# ML estimates for real and hypothetical materials (not simulated directly)

According to ML-r2SCAN+rVV10 shifted to the HSE06 gap, P11H12Cl2 (P-1) has a refractive index at 589 nm of 2.13. At the ML-r2SCAN+rVV10 shifted to the HSE06 gap level, monoclinic C10H14CoN8O2 (C2/m) shows a refractive index at 589 nm of 1.66. According to ML-r2SCAN+U shifted to the HSE06 gap, triclinic Ca1 O14 P4 Sb2 (P1) has a refractive index at 589 nm of 1.77. According to ML-r2SCAN shifted to the HSE06 gap, orthorhombic H7 K3 Pt1 (Fmm2) has a refractive index at 589 nm of 1.78.